Wherever a method is named below, the value is a machine-learned estimate of what it would give, not a calculation or measurement. Some random noise has been added.

For the bulk-to-interface transfer energy (dopant energy at the best interface site minus that in the semiconductor) of one Mn atom in an interstitial position at an interface site in the Lu/Si (110) stack (remark: an idealized interface), ML-estimated r2SCAN yields -2.43 eV.
The ML-estimated r2SCAN data give the interfacial segregation energy (energy at the preferred interface site, taking the semiconductor interior as zero) for interstitial Fe at the interface between Ga and Si (111) (remark: an idealized interface) as -1.48 eV.
With exchange and correlation described by ML-estimated r2SCAN, the dopant segregation energy (best interface site relative to the semiconductor interior, negative if the interface is preferred) for the B_i defect where amorphous TiO₂ meets Si (100) (remark: an idealized interface; a learned potential made the glass) is -2.6 eV.
The ML-estimated r2SCAN value of the minimum segregation energy (interface minus semiconductor interior, at the most favourable site) for substitutional Zn on the Ge site where Yb₃Ge₅ meets Ge (111) (remark: an idealized interface) is -0.6 eV.
[ML-estimated r2SCAN] The dopant segregation energy (best interface site relative to the semiconductor interior, negative if the interface is preferred) for Se substituting for Si placed at the amorphous Dy₂O₃-on-SiGe (100) interface (remark: an idealized interface; a learned potential made the glass) is -1.06 eV.
Turning to the Zr₂Cu/Si (111) interface with one S atom in an interstitial position (remark: an idealized interface), the ML-estimated r2SCAN interface segregation energy amounts to -3.5 eV.
The ML-estimated r2SCAN segregation energy (best interface site versus semiconductor bulk, negative values favour pile-up) for an interstitial Sc atom where Sb meets Si (110) (remark: an idealized interface) is about -2.1 eV.
ML-estimated r2SCAN predicts the energy of segregation (dopant at the optimal interface site minus dopant in the semiconductor) for CoSi₂ on Si (111) with one Cr atom in an interstitial position at the interface (remark: an idealized interface) to be -2.9 eV.
We consider N on a host lattice site at the Si (111) face beneath a layer of V₃Pd (remark: an idealized interface), for which the ML-estimated r2SCAN bulk-to-interface segregation energy is about -2.2 eV.
